Surrogate-model predictions

compound	theory	remark	ideal work of separation [J m-2]
tetragonal Mo2B(101) on top of palmierite-type Sr3V2O8(01-12)	ML-estimated r²SCAN+rVV10	this method failed a lab check: work of separation	1.5
cubic KMgF3(110) on top of trigonal Sm2O2S(01-11)	ML-estimated r²SCAN+rVV10	-	0.9
face-centered cubic Au(111) on top of PuBr3-type DyCl3(010)	ML-estimated r²SCAN+rVV10	this method failed a lab check: work of separation	0.4
cubic Sc3InN(100) on top of hexagonal Mg(10-10)	ML-estimated r²SCAN+rVV10	-	1.7